Estimated by a model fitted to DFT

According to surrogate r2SCAN+rVV10, a film of Nb(100) [Im-3m] on BP(110) [F-43m] (remark: this method failed a lab check: work of separation) has an ideal work of separation (W_sep) of 3.3 J/m2.